Surrogate-model predictions

At the ML-predicted r2SCAN+rVV10 level, the Ac(111)/InSiTe₃(0001) interface (remark: this method failed a lab check: work of separation) shows a work of separation per unit area of 1.6 J/m^2.

According to ML-predicted r2SCAN+rVV10, the RuO₂(100)/AgGaTe₂(103) interface (remark: this method failed a lab check: work of separation) has a work of separation per unit area of 1.1 J/m^2.

At the ML-predicted r2SCAN+rVV10 level, the Sc₃InN(100)/ZrH₂(101) interface shows a work of separation per unit area of 1.9 J/m^2.

At the ML-predicted r2SCAN+rVV10 level, the BaSnO₃(110)/orthorhombic SrZrO₃(001) interface shows a work of separation per unit area of 3.3 J/m^2.

At the ML-predicted r2SCAN+rVV10 level, Pm-3m TiIr3(111) on Pm-3m LaZn(110) shows a work of separation per unit area of 3.5 J/m^2.

According to ML-predicted r2SCAN+rVV10, the Ta₂GaC(0001)/cubic HfO₂(111) interface (remark: this method failed a lab check: work of separation) has a work of separation per unit area of 1.9 J/m^2.

At the ML-predicted r2SCAN+rVV10 level, the CoCr₂O₄(111)/NiWO₄(120) interface shows a work of separation per unit area of 1.4 J/m^2.

At the ML-predicted r2SCAN+rVV10 level, the BeO(101̄0)/BiInO₃(110) interface shows a work of separation per unit area of 0.9 J/m^2.

At the ML-predicted r2SCAN+rVV10 level, the Mo(100)/Zr₂Se(100) interface shows a work of separation per unit area of 3 J/m^2.

At the ML-predicted r2SCAN+rVV10 level, the ZrTe₃(001)/Fe₃Al₂Si₄(010) interface shows a work of separation per unit area of 1.4 J/m^2.

According to ML-predicted r2SCAN+rVV10, the Yb(110)/Li₂Se(111) interface (remark: this method failed a lab check: work of separation) has a work of separation per unit area of 0.6 J/m^2.

At the ML-predicted r2SCAN+rVV10 level, the PdTe(0001)/MgI₂(0001) interface (remark: this method failed a lab check: work of separation) shows a work of separation per unit area of 0.5 J/m^2.